{"compound": "(10-10)-oriented Cu3 Sn1 surface", "space_group": "#194", "method": "ML-r²SCAN", "surface formation energy [J m-2]": 0.92}
{"compound": "Cr2 Se4 Tc1", "space_group": "#12", "method": "ML-r2SCAN+rVV10", "predicted bandgap [eV]": 0.00}